Estimated by a model fitted to DFT

The complex formed by Zn at the In position and interstitial Mn (Zn_In–Mn_i) in bixbyite In2O3 (Ia-3) was studied in estimated hybrid DFT (HSE06) (remark: shallow levels aren't counted), where its charge-state transition level (0/+1) referenced to the VBM equals 2.48 eV.
The complex formed by interstitial Cr and interstitial O (Cr_i–O_i) in m-ZrO2 was studied in ML-hybrid DFT (HSE06) (remark: shallow levels aren't counted), where its charge-state transition level (-1/0) referenced to the VBM equals 3.34 eV.
P on Si's site next to W on Si's site in HfSiO4 (I41/amd) was studied in surrogate hybrid DFT (HSE06) (remark: shallow levels aren't counted), where its charge-state transition level (-5/-3) referenced to the VBM equals 6.88 eV.
Within ML-predicted hybrid DFT (HSE06), the complex formed by W at the Al position and a vacancy on the Al sublattice (W_Al–V_Al) in α-Al2O3 (R-3c) is found to have a binding energy of the complex (> 0 is attractive) for W_Al^+1 + V_Al^-3 ⇌ (W_Al–V_Al)^-2 of 1.7 eV.